Estimates, from a fitted model

# ML-estimated linear thermal expansion coefficient [ppm/K]
Sr0.7Ca0.3GeO3: 10
SnAsTe3: 16
SrGeN2: 8
Sn2Co3Sr: 14
Na11O3: 46
GaO3Sc: 8.0
TlFe2Ti: 13
Hg3Y2S6: 9
Cs6Ge2O7 (P21/c): 23
Ta0.2V0.8O1.01: 9
Co2C7S2O7: 15
Sn2Hf3C2N (P3m1): 8
V2Zr4O: 9
TaN0.408C0.612: 7.1
Bi2SeO6: 11
Na24Si135.95Sb0.05: 7.2